formula & space group & case & theory & remark & result \\
\hline
Mg3HgTe4 & P-43m & La on Hg's site, in the growth that favours it most & ML-r²SCAN+rVV10 with HSE06 band edges & further charges may be stable & formation energy (E_F = E_g/2) 1.48 eV \\
ZnGe2(100) & Pnnm, No. 58 & - & ML-RPBE & - & surface energy per unit area 0.42 J/m² \\
LaIn2SnTe4 & P2/m & - & ML-r²SCAN+rVV10 & - & E_f -0.73 eV atom⁻¹ \\
Li3MgTaO5(10-2) & P-1, No. 2 & - & ML-r²SCAN+U & - & IP 5.91 eV \\